Properties predicted by machine learning for possibly hypothetical materials (not simulated directly).

Zr18B19(010) surface (C2) by ML-RPBE → adsorption energy of S by RPBE -3.57 eV
H15C16N2 (Cmcm) by ML-r2SCAN → electronic permittivity by r2SCAN 3.39
AlSb (F-43m), Sn on Sb's site by ML-r²SCAN+rVV10 with HSE06 band edges (remark: further charges may be stable) → transition level above valence band (0/-1) 0.25 eV
In4CuF5(100) surface (I4/m) by ML-r2SCAN → surface energy 0.15 J/m2
Ba2Pt7Ga2 (C2/m) by ML-r2SCAN → plasma frequency 3.02 eV
melt-quenched amorphous Sr0.19Ge0.29Te0.27Se0.25 by ML-r²SCAN with HSE06's shift (remark: a learned potential made the glass; this method failed a lab check) → estimated Tauc gap 1.17 eV
Sr3Sc6Au4Se2S20 (P2/m) by ML-r2SCAN → shear modulus 23.7 GPa
Fe5N (C2/c) by ML-r2SCAN → estimated band gap 0.00 eV
CuAl2/In2AsP (001) by ML-r2SCAN → interface energy 0.69 J/m²
Ag3In electrode on a-ZrO2 by ML-r2SCAN (remark: a learned potential made the glass; this method failed a lab check) → effective work function 4.03 eV
V (110)–TiC (001) interface by ML-r²SCAN+rVV10 (remark: this method failed a lab check) → work of separation 4.19 J/m²
Zr2CMo (P4/nmm) by ML-r2SCAN → formation energy -0.45 eV/atom